Estimated by a model fitted to DFT

ML-estimated r2SCAN+rVV10 gives a film of Fm-3m Ir(100) on P4/nmm LaOBr(001) (remark: this method failed a lab check: work of separation) a work of separation of 0.49 J m-2.
ML-estimated r2SCAN+rVV10 predicts that a film of Im-3m K(100) on Fm-3m Ni(111) has a work of separation of 0.92 J m-2.
ML-estimated r2SCAN+rVV10 gives a film of 6H SiC(0001)A on P6_3/mmc LiO(0001) a work of separation of 5.01 J m-2.
ML-estimated r2SCAN+rVV10 predicts that a film of Pnma YF3(010) on P-4m2 CdZnTe2(112) [zincblende (110)] has a work of separation of 0.32 J m-2.
ML-estimated r2SCAN+rVV10 gives a film of Pm-3m MgPd(100) on P6_3/mmc Ti2GaN(10-10) a work of separation of 2.11 J m-2.
ML-estimated r2SCAN+rVV10 gives a film of I-42d CdGeAs2(101) on Pnma SrZnO2(001) a work of separation of 0.82 J m-2.
ML-estimated r2SCAN+rVV10 predicts that Ag(001) on a WSi2(110) substrate (remark: this method has passed no lab check, and failed one on pairs that react) has a work of separation of 2.28 J m-2.
ML-estimated r2SCAN+rVV10 gives a film of I4/mmm HfH2(112) on Pnma Ca2SiO4(110) (remark: this method failed a lab check: work of separation) a work of separation of 0.91 J m-2.